Machine-learning estimates, not calculations

1. sphalerite ZnSe, one Cl atom in an interstitial position and the Hf_Zn substitutional defect side by side: surrogate HSE06 energy lowering upon pairing, Hf_Zn(+2) + Cl_i(0) → Hf_Zn–Cl_i(+2) 0.33 eV
2. α-Al2O3, Y in place of one Al atom paired with a Li_i interstitial: estimated HSE06 (remark: shallow levels aren't counted) position of the +1/-1 level above the VBM 7.27 eV
3. 4H-SiC, complex of Be occupying one C site and Al on the Si sublattice at nearest-neighbour separation: ML-estimated HSE06 binding energy for E_F pinned at mid-gap -0.28 eV
4. BeO (P63mc), Mo interstitial, q = 0, wurtzite: estimated r2SCAN activation energy for migration 1.74 eV
5. bulk 2H-WS2, Cl on the S sublattice and one Li atom in place of a host W atom on neighbouring sites: surrogate HSE06 binding energy (positive if they attract) (between neutral defects) 2.64 eV
6. Si, I interstitial [+1], diamond-cubic: surrogate HSE06 energy barrier for diffusion (excluding formation) 1.89 eV
7. h-BN (P63/mmc), La occupying one B site with one Si atom in place of a host B atom as its nearest neighbour: surrogate HSE06 binding energy (positive if they attract) (Fermi level at the conduction band's bottom) 0.85 eV
8. zinc-blende ZnS (F-43m), complex of As replacing a S atom and a missing Zn atom: estimated HSE06 (remark: shallow levels aren't counted) transition level above valence band (-2/-3) 2.59 eV
9. TiN (Fm-3m), Mn_N–V_N complex, rock-salt: ML-predicted r2SCAN migration energy 3.82 eV
10. hexagonal GaN, As substituting for Ga with the F interstitial as its nearest neighbour: ML-estimated HSE06 association energy for As_Ga(0) + F_i(-1) → As_Ga–F_i(-1) 0.51 eV
11. ZrSiO4 (I41/amd), Zr vacancy beside Ti on the Zr site: surrogate HSE06 charge-conserving binding energy for Ti_Zr(0) + v_Zr(-2) → Ti_Zr–v_Zr(-2) 0.32 eV
12. hexagonal La2O3, C occupying one O site in the first coordination shell of the Sn-on-La substitution: surrogate HSE06 stabilization energy of the pair in C_O(+4) + Sn_La(+1) → C_O–Sn_La(+5) 1.19 eV
13. fluorite CaF2, O_F substitutional defect with one W atom in place of a host Ca atom as its nearest neighbour: ML-predicted HSE06 pair binding energy at total charge -1 0.68 eV
14. α-quartz SiO2, Y on Si's site next to interstitial Na: estimated HSE06 binding energy of the neutral pair 6.87 eV
15. TiO2, I_O bound to a nearest-neighbour O vacancy with charge +3, anatase: ML-predicted HSE06 migration enthalpy 2.24 eV
16. monoclinic HfO2 (P21/c), Mn substituting for Hf in the first coordination shell of Mo occupying one Hf site: surrogate HSE06 (remark: shallow levels aren't counted) position of the -1/-2 level above the VBM 3.83 eV
17. ZrN, Ga_Zr with a neighbouring V_Zr, rock-salt: surrogate r2SCAN diffusion barrier 3.64 eV
18. periclase (MgO), single O vacancy next to one S atom in place of a host O atom: ML-predicted HSE06 neutral complex dissociation energy 0.2 eV
19. GeO2 (P3121), interstitial W atoms in the +1 charge state, α-quartz: ML-predicted r2SCAN migration enthalpy 1.06 eV
20. wurtzite AlN (P63mc), Li on Al's site next to interstitial Mn: ML-HSE06 charge-conserving binding energy for Li_Al(0) + Mn_i(+3) → Li_Al–Mn_i(+3) 3.32 eV
21. zinc-blende SiGe, complex of a single Sb atom replacing Ge and one Ge atom in an interstitial position at nearest-neighbour separation, an ordered alloy: surrogate HSE06 pair binding energy at total charge +3 -0.59 eV
22. β-Si3N4, selenium at a nitrogen site paired with interstitial oxygen: surrogate HSE06 binding energy (Fermi level at mid-gap) 2.01 eV
23. ZrO2 (P42/nmc), interstitial K diffusion, tetragonal, charge +1: estimated r2SCAN migration enthalpy 1.55 eV
24. cubic Sc2O3, Y_Sc-V_O pair: ML-estimated HSE06 fixed-charge binding energy for Y_Sc(0) + v_O(-1) + e⁻ → Y_Sc–v_O(-2) 0.3 eV
25. beta-Ga2O3, calcium in place of one gallium atom paired with substitutional scandium on the gallium sublattice: ML-estimated HSE06 (remark: shallow levels aren't counted) 0/-1 level, VBM-referenced 0.81 eV
26. sinoite (Si2N2O), substitutional Zr on the Si site and Hf occupying one Si site side by side: ML-estimated HSE06 energy gain upon Hf_Si(-1) + Zr_Si(-1) → Hf_Si–Zr_Si(-2) 0.53 eV
27. InGaZnO4 (P2/m), 1NN complex of a single Ti atom replacing Zn with As substituting for Zn, an ordered alloy: ML-HSE06 binding energy (positive if they attract) (between neutral defects) -0.27 eV
28. C (Fd-3m), S interstitial in the -2 charge state, diamond-cubic: ML-HSE06 migration barrier 3.71 eV
29. rutile SnO2, As on O's site next to interstitial K: estimated HSE06 binding energy of the +2 complex -0.02 eV
30. Pt (Fm-3m), Ag migration by the vacancy mechanism, fcc, on Pt's site, paired with a vacancy of Pt: surrogate r2SCAN diffusion barrier 1.47 eV
31. wurtzite ZnO, Si on Zn's site next to Ti on Zn's site: ML-HSE06 charge-neutral pair binding energy -0.46 eV
32. Ge (Fd-3m), interstitial Ta diffusion, diamond-cubic, charge -1: surrogate r2SCAN long-range migration barrier 1.64 eV